# Learned estimates of DFT results

Task: estimate the ML-r2SCAN meta-GGA result for the (0001) facet of ZnNb6S8 (zinc niobium sulfide) (space group P-3, trigonal).
Answer: vacuum work function 4.5 eV